Machine-learning estimates, not calculations

formula	space group	case	method	result
MoS2	P63/mmc	Re on interstitial sites in the +1 charge state, bulk 2H	ML-predicted HSE06	migration barrier 1.32 eV
ZnSe	-	Co(i)(0), zinc-blende	ML-r2SCAN	activation energy for migration 0.27 eV
CdTe	-	-2 state of S in interstitial configuration, zinc-blende	ML-predicted r2SCAN	activation energy for migration 0.97 eV
GaAs	-	interstitial Fe atom [+2], zinc-blende	ML-predicted r2SCAN	energy barrier for diffusion (excluding formation) 0.61 eV
silicon	-	Cr_int with charge 0	estimated HSE06	hopping barrier for long-range diffusion 0.98 eV
zinc-blende GaSb	-	Ga-site C with an adjacent Ga vacancy [-2]	estimated r2SCAN	diffusion barrier 2.4 eV
ZnO	P6₃mc	vanadium interstitial migration, wurtzite, charge state +4	estimated r2SCAN	migration barrier 1.4 eV
GaP	-	Nb_int with charge +2, zinc-blende	ML-r2SCAN	migration barrier 1.75 eV